Task: estimate the ML-r2SCAN result for Hf₃In on top of a-SiO₂ (remark: a learned potential made the glass).
Answer: unrelaxed work of separation 1.55 J/m²

Task: estimate the ML-r²SCAN, quasi-harmonic to first order result for Os₅Si₂₄ [I-43m, No. 217].
Answer: mean linear thermal expansion at 300 K by r2SCAN 5.1 10⁻⁶/K